a Sc(0001)/orthorhombic perovskite-type SrSnO3(001) stack was studied in ML-r2SCAN+rVV10 with HSE06 band edges, where its n-type Schottky barrier height equals -0.24 eV.
Li3Co10Ni23Rh (R3m) was studied in ML-DFT-r2SCAN, where its Drude plasma energy ħΩ_p equals 4.66 eV.
Within ML-r2SCAN+rVV10, C6H16Br2GeP2 (C2/c) is found to have an electron effective mass m* of 1.49 m0.
Ti2AlFe3Rh5 (P4/mmm) was studied in ML-DFT-r2SCAN, where its Drude plasma energy ħΩ_p equals 3.39 eV.
Within ML-r2SCAN+rVV10, a neutral V_{Te} center in Ga3AsTe2Se (Cm, no. 8) (Te-rich growth conditions) is found to have a formation energy of 2.03 eV.
amorphous Ge40As11Te33S16 was studied in ML-r2SCAN+D3 (remark: a learned potential made the glass), where its predicted energy gap excluding band tails equals 1.11 eV.
The (11-20) surface of BeCdS2 (P3m1) was studied in ML-r2SCAN+rVV10, where its ionization potential (IP) equals 6.21 eV.
Cm AlGa3N4(010) [wurtzite (11-20)] on Fm-3m Mg2Ge(111) was studied in ML-r2SCAN+rVV10 with HSE06 band edges, where its valence band offset of AlGa3N4 with respect to Mg2Ge equals -2.29 eV.
Within ML-r2SCAN with HSE06 band edges, a V_{Cu} center in CuAl2PS2 (I-4m2, no. 119) (remark: further charges may be stable) is found to have a (0/−) acceptor level above the valence band of 0.21 eV.
Na in Ag at 600 K was studied in ML-DFT-r2SCAN, where its grain boundary segregation free energy equals -0.25 eV.
Within ML-r2SCAN with HSE06 band edges, a film of Nb3Sn on Ge(110) (remark: this method failed a lab check) is found to have an n-type Schottky barrier height of 0.52 eV.
an In(101)/rutile-type SnO2(100) stack was studied in ML-r2SCAN+rVV10 with HSE06 band edges, where its n-type Schottky barrier height equals -0.67 eV.
Within ML-DFT-HSE06, a Cl_{O} center in RaLi2O2 (I4_1/amd, no. 141) (remark: further charges may be stable) is found to have a (0/−) acceptor level above the valence band of 4.37 eV.
Within ML-r2SCAN with hybrid band edges, an a-Hf0.9Si0.1O1.45N0.36/1L-WSe2 stack (remark: a learned potential made the glass; this method failed a lab check) is found to have a conduction-edge offset (Hf0.9Si0.1O1.45N0.36 minus WSe2) of 1.37 eV.
Within ML-DFT-r2SCAN, the Be5B (11-2) surface (C2/m, no. 12) is found to have an electron work function of 4.55 eV.
BaAl2H8 (I-42d) was studied in ML-DFT-HSE06, where its predicted band gap E_g equals 4.93 eV.
the CsPd2As2 (001) surface (I4/mmm, no. 139) was studied in ML-RPBE, where its sulfur adsorption energy calculated with the RPBE functional equals -0.65 eV.
ordered Ba0.25Sr1.75WO5 (Cc, no. 9) was studied in ML-r2SCAN+U and HSE06, where its static relative permittivity equals 27.1.
A neutral V_{H} center in N7H8O2S (P2_1/c, no. 14) (H-rich growth conditions) was studied in ML-r2SCAN+rVV10, where its formation energy equals 1.92 eV.
amorphous Nb62Ba38 oxynitride with 44% N was studied in ML-r2SCAN with HSE06's shift (remark: a learned potential made the glass; this method failed a lab check), where its predicted optical band gap (Tauc) equals 3.27 eV.
Within ML-DFT-r2SCAN, the Sc3SnS2 (001) surface (Immm, no. 71) is found to have a surface energy σ of 0.74 J/m^2.
bilayer Cu3Se2O6Br2 was studied in ML-r2SCAN+rVV10 (remark: this method failed a lab check), where its energy per unit area required to separate the layers equals 0.257 J/m^2.
The (001) surface of Er2CuO4 (I4/mmm) (from the bulk band edges) was studied in ML-DFT-HSE06 (remark: 4f levels left out), where its ionization potential (IP) equals 7.41 eV.
AgAlSeS (I2_12_12_1, no. 24) (for T = 300 K) was studied in ML-DFT-r2SCAN, where its isotopically pure lattice thermal conductivity equals 0.69 W/m·K.
Within ML-r2SCAN with HSE06 band edges, Sb on Sn's site in HfSnO4 (Cmmm) (in the growth that favours it most) (remark: further charges may be stable) is found to have a formation energy for E_F in the middle of the band gap of -1.04 eV.
amorphous P19Sb24S57 was studied in ML-r2SCAN+rVV10 (remark: a learned potential made the glass), where its E-modulus equals 17.9 GPa.
Within ML-DFT-r2SCAN, Zr9AgBi2PO27 (P-1) is found to have an electronic dielectric permittivity ε_el (r2SCAN meta-GGA) of 5.14.
Within ML-DFT-HSE06, Bi3B3Mo2O15 (P-1, no. 2) is found to have a predicted band gap E_g of 3.52 eV.
Within ML-HSE06 on a learned potential's paths, thulium hopping between interstitial positions in BiTmS3 (R3c, no. 161) (ion charge: 3, path: the easiest) is found to have a diffusion barrier of 1.82 eV.
Within ML-DFT-r2SCAN, NbO on BAs(001) is found to have an interfacial energy of -0.76 J/m^2.
InAs/Cd0.5625Mg0.4375S on InP(001) was studied in ML-HSE06 + spin-orbit coupling (remark: this method failed a lab check), where its conduction band offset of Cd0.5625Mg0.4375S with respect to InAs equals 0.71 eV.
the orthorhombic Ag3Sn(001)/cubic Cs2TeCl6(111) interface was studied in ML-r2SCAN+rVV10 (remark: this method failed a lab check), where its work per unit area to separate the interface into two free surfaces equals 0.31 J/m^2.